Estimates for ideal, clean interfaces

With estimated r2SCAN+rVV10, we obtain for the Ho (10-10)/PtSi (011) interface a work of separation of 3.89 J/m².
With estimated r2SCAN+rVV10, we obtain for F-43m ScPtSb(110) on I-42d ZnSiAs2(110) a work of separation of 1.41 J/m².
Calculations on the Co2B (101)/CoB (210) interface with estimated r2SCAN+rVV10 yield a work of separation of 4.32 J/m².
With estimated r2SCAN+rVV10, we obtain for Pnnm FeAs2(010) on F-43m ZnS(110) a work of separation of 1.11 J/m².
Calculations on the LiI (100)/CdP2 (100) interface with estimated r2SCAN+rVV10 yield a work of separation of 0.35 J/m².
With estimated r2SCAN+rVV10, we obtain for the Cr3C2 (100)/Rb2Se (110) interface (remark: this method failed a lab check: work of separation) a work of separation of 1.28 J/m².
Calculations on the BaCu2O2 (100)/RbLuO2 (0001) interface with estimated r2SCAN+rVV10 yield a work of separation of 0.37 J/m².
Calculations on I4/mmm In(110) on P-6m2 TaN(10-10) with estimated r2SCAN+rVV10 yield a work of separation of 1.08 J/m².
Calculations on Mg(0001) on VN(110) (rock salt structure) with estimated r2SCAN+rVV10 (remark: this method has passed no lab check, and failed one on pairs that react) yield a work of separation of 2.43 J/m².
With estimated r2SCAN+rVV10, we obtain for Hf(0001) on Pd2Si(10−11) (Fe2P structure) (remark: this method has passed no lab check, and failed one on pairs that react) a work of separation of 3.91 J/m².
Calculations on the Ca (110)/TaN (10-11) [P-62m] interface with estimated r2SCAN+rVV10 yield a work of separation of 2.18 J/m².
Calculations on Cmcm ScGe(001) on Aem2 Ta3S2(010) with estimated r2SCAN+rVV10 yield a work of separation of 0.98 J/m².
With estimated r2SCAN+rVV10, we obtain for the InBi (001)/Ti2N (110) interface a work of separation of 2.66 J/m².
With estimated r2SCAN+rVV10, we obtain for the Sr4P2O (001)/NaF (100) interface a work of separation of 0.5 J/m².
With estimated r2SCAN+rVV10, we obtain for the Mg (0001)/BaPd (010) interface a work of separation of 0.82 J/m².
With estimated r2SCAN+rVV10, we obtain for Pm-3n V3Sn(110) on Pbam PbZrO3(100) (remark: this method failed a lab check: work of separation) a work of separation of 2.81 J/m².